Predictions of a model fitted to DFT for known or invented materials (not first-principles results)

[ML-HSE06 + SOC] InP/ZnₓMg₁₋ₓTe (x = 0.3125) heterojunction, pseudomorphic on In₀.₇₅Al₀.₂₅As₀.₃₁₂₅P₀.₁₂₅Sb₀.₅₆₂₅(110) (remark: this method failed a lab check): conduction band offset (Zn₀.₃₁₂₅Mg₀.₆₈₇₅Te relative to InP) = 1.57 eV
[ML-r²SCAN+rVV10 with HSE06 band edges] ZnBeSe2 (P41212), O on Se's site, in the growth that favours it most (remark: further charges may be stable): formation energy with the Fermi level at midgap = 2.25 eV
[ML-r²SCAN+U] CsMgInF₆ (cesium magnesium indium fluoride) (No. 74): modulus of elasticity in shear = 30.7 GPa
[ML-r²SCAN+rVV10] ThZr₃Be₂S₁₀ (thorium zirconium beryllium sulfide) (No. 164), temperature: 300: average lattice thermal conductivity κL at 300 K without isotope scattering (Boltzmann transport equation, r2SCAN) = 4.8 W m⁻¹ K⁻¹
[ML-DFT-r2SCAN] Hf₀.₃₆Ta₀.₃₂B₀.₃₂O₂ glass (remark: a learned potential made the glass): DC dielectric constant = 13.1
[ML-HSE06 + SOC] InₓGa₁₋ₓAs (x = 0.5)/AlₓGa₁₋ₓSb (x = 0.875) heterojunction, pseudomorphic on GaAs(001) (remark: this method failed a lab check): valence band offset (In₀.₅Ga₀.₅As relative to Al₀.₈₇₅Ga₀.₁₂₅Sb) = -0.60 eV
[ML-DFT-r2SCAN] Ir (Fm-3m), dilute Ag solute: solution energy relative to the elemental solute = 1.61 eV
[an ML model of the study of a defect (r²SCAN+rVV10, against HSE06's band edges, with one trapped carrier's self-interaction removed)] Ba-Sc-Bi compound Ba₃ScBi₃ (No. 64), vanadium substituting for scandium (remark: further charges may be stable): E_f(defect) at EF = (EV + EC)/2 for the most favorable chemical potentials = 0.91 eV
[ML-BEEF-vdW, on RPBE's structures] TlIn₂S₄ (thallium indium sulfide) (No. 227), (311) surface plane: E_ads of OH (BEEF-vdW) = 0.35 eV
[ML-r²SCAN with HSE06 band edges] BaZrF6 (Cmme), Sc on Ba's site (remark: further charges may be stable): (0/+) CTL above the VBM = 7.29 eV
[ML-r²SCAN+rVV10] Sn(100) in contact with CaF₂(110) (fluorite structure) (remark: this method failed a lab check): interfacial cleavage energy = 0.33 J/m^2
[ML-r²SCAN+rVV10 with HSE06 band edges] Ba(110) on MgF2(110) (rutile structure): Schottky barrier to the conduction band = 1.30 eV
[ML-DFT-r2SCAN] YIn4N5 (R-3m): hole mass = 1.01 m0
[ML-DFT-HSE06] Ca₂Be₂ZnB₃N₉ (No. 65): clamped-ion dielectric permittivity ε(∞) = 4.24
[ML-DFT-r2SCAN] Cu₂BeSiS₂Se₂ (No. 1), temperature: 300: average lattice thermal conductivity κL at 300 K without isotope scattering (Boltzmann transport equation, r2SCAN) = 7.3 W m⁻¹ K⁻¹
[ML-DFT-r2SCAN] Rb₄ZnW₃O₁₂ (rubidium zinc tungsten oxide) (No. 2), (11̄0) surface plane: surface formation energy = 0.23 J/m^2
[ML-r²SCAN+rVV10] Si₀.₇₅Nb₀.₁₅B₀.₁OxNy glass (N/(N+O) = 0.11) (remark: a learned potential made the glass): density ρ = 2.65 g cm⁻³
[ML-r²SCAN+rVV10] amorphous Sn62Sb30Ga8 oxide (remark: a learned potential made the glass): formation energy = -1.69 eV atom⁻¹
[ML-r²SCAN+rVV10] BaSn₂As₂ (barium tin arsenide) (No. 166), Sn/Ba site exchange, charge: 0: E_f (close antisite pair) = 1.35 eV
[ML-DFT-r2SCAN] amorphous Al33In33Zn19Si15 oxide (remark: a learned potential made the glass): DC dielectric constant = 10.8
[ML-DFT-r2SCAN] Zr₃InCu₃Ni₆Ru₃ (No. 139): predicted bandgap = 0.00 eV
[ML-r²SCAN+rVV10] Ag₂ZnSnO₂S₂ (No. 42) (remark: without LO-TO splitting): maximum zone-center phonon frequency (no LO-TO splitting) = 576 cm^-1
[ML-DFT-r2SCAN] SrLa₃Ga₄Ni₈Au₂ (No. 12): predicted bandgap = 0.00 eV
[ML-DFT-r2SCAN] La-Mg-Sn compound La₃Mg₄Sn₄ (No. 71): ρ(300 K) = 62 uOhm cm
[ML-DFT-r2SCAN] Rb₂Y₂US₆ (rubidium yttrium uranium sulfide) (No. 12): high-frequency dielectric constant ε∞ (r2SCAN) = 4.42
[ML-DFT-r2SCAN] GeCaSe3 (P21/m): bulk modulus B0 = 22.6 GPa
[ML-r²SCAN+rVV10 with HSE06 band edges] Imma SiB₃(100)/P4₂/mnm SnO₂(100): valence band offset (SiB₃ relative to SnO₂) = 2.46 eV
[ML-DFT-PBEsol] Ca₂TiN (calcium titanium nitride) (No. 63): bulk modulus B0 = 47.5 GPa
[ML-rev-vdW-DF2] CuPC₄N₄ (No. 215): predicted bandgap = 2.76 eV
[ML-r²SCAN with HSE06 band edges] SrAl₂O₄ (strontium aluminate) (No. 173), Si(Al) defect (remark: further charges may be stable): (0/+) CTL above the VBM = 5.59 eV
[ML-DFT-r2SCAN] In₀.₆₂Zn₀.₂₂W₀.₀₉Al₀.₀₇O₁.₅₂₅ glass (remark: a learned potential made the glass): DC dielectric constant = 16.2
[ML-r²SCAN+rVV10 with HSE06 band edges] film of I4/mmm Pt₂Si(112) on R3̄m AgScO₂(011̄2) (remark: this method failed a lab check): Schottky barrier to the conduction band = 1.57 eV